Surrogate-model predictions

Crystal; System; Functional; Complex binding energy (positive if bound) for As_Si[+] + K_i[+] -> (As_Si-K_i)[2+] [eV]
Si; As_Si-K_i associate; ML-estimated HSE06; -0.39